CuInCr4S8 (F-43m) by ML-HSE06 => estimated electronic band gap 1.61 eV
Rb3LuP2 (Ibam) by ML-HSE06 => estimated electronic band gap 1.52 eV
MgSO3 (P21/c) by ML-HSE06 with spin-orbit coupling => estimated electronic band gap 6.54 eV
C7H9Cl4Hg2TaO (P-1) by ML-HSE06 => estimated electronic band gap 3.57 eV
Ag2NiF5 (Pbam) by ML-HSE06 => estimated electronic band gap 0.04 eV
CaMnOSe (Cmc21) by ML-HSE06 => estimated electronic band gap 3.34 eV
Na2AgBiBr6 (R3) by ML-HSE06 => estimated electronic band gap 3.46 eV
AgRh2AuSe4 (R3m) by ML-HSE06 => estimated electronic band gap 0.81 eV
Ca3Ti7Co7Cu3Ga3Sb4 (R3) by ML-DD-r2SCANH with spin-orbit coupling => estimated electronic band gap 0.60 eV
Lu2Si2Pd17 (Cmme) by ML-HSE06 => estimated electronic band gap 0.00 eV
ZnCr2Ga2TeSe6 (Pa-3) by ML-HSE06 => estimated electronic band gap 1.10 eV
KTl2OsCl8 (P2/m) by ML-HSE06 => estimated electronic band gap 0.61 eV
Na4RuN3 (Cc) by ML-HSE06+D3 => estimated electronic band gap 1.45 eV
Fr7RbAg8F40 (Immm) by ML-HSE06 => estimated electronic band gap 1.65 eV
Mg2Ca2OF6 (Fd-3m) by ML-HSE06 => estimated electronic band gap 6.31 eV
CsAgMoS4 (P4/n) by ML-HSE06 => estimated electronic band gap 2.05 eV
Ni5Si3 (Cmmm) by ML-HSE06 => estimated electronic band gap 0.00 eV
In3SiBr7 (Cm) by ML-HSE06 => estimated electronic band gap 2.47 eV
CaB2TeO6 (P32) by ML-HSE06 => estimated electronic band gap 4.98 eV
xenotime-type ErAsO4 by ML-DD-r2SCANH (remark: 4f levels left out) => estimated electronic band gap 7.77 eV
Ca2MoRe2O12 (P21) by ML-DD-r2SCANH with spin-orbit coupling => estimated electronic band gap 6.51 eV
K3GeHS2O6Cl2 (Cmc21) by ML-GW (G0W0 from r2SCAN) => estimated electronic band gap 7.29 eV
C8H10 (P21/c) by ML-HSE06 => estimated electronic band gap 5.08 eV
La2AgInS5 (Cmc21) by ML-HSE06 with spin-orbit coupling => estimated electronic band gap 1.83 eV